Approximate values from a learned model for real and hypothetical materials.

TiO2(100) (P42/mnm) on a GeAsSe(001) substrate was studied in ML-r2SCAN+rVV10 (remark: this method failed a lab check), where its interfacial work of separation equals 0.24 J/m^2.
Within ML-r2SCAN+rVV10, Cu(111) on a CaMg2Bi2(0001) substrate (remark: this method failed a lab check) is found to have an interfacial work of separation of 1.47 J/m^2.
C2/m TaTe2(20-1) on Fm-3m ZrC(100), fit 2 was studied in ML-r2SCAN+rVV10 (remark: this method failed a lab check), where its interfacial work of separation equals 0.69 J/m^2.
Within ML-r2SCAN+rVV10, CdBr2(0001) [4H polytype] on a rhombohedral GeTe(11-20) substrate (remark: this method failed a lab check) is found to have an interfacial work of separation of 0.20 J/m^2.
WN(0001) on a Ni2Si(100) substrate was studied in ML-r2SCAN+rVV10 (remark: this method failed a lab check), where its interfacial work of separation equals 5.31 J/m^2.
V2C(110) on a GaAs(110) substrate was studied in ML-r2SCAN+rVV10 (remark: this method failed a lab check), where its interfacial work of separation equals 3.37 J/m^2.
PtSn2(110) on an In(110) substrate was studied in ML-r2SCAN+rVV10 (remark: this method failed a lab check), where its interfacial work of separation equals 1.17 J/m^2.
Within ML-r2SCAN+rVV10, P21 AsS2(100) on Fd-3m Ge(111) (remark: this method failed a lab check) is found to have an interfacial work of separation of 0.99 J/m^2.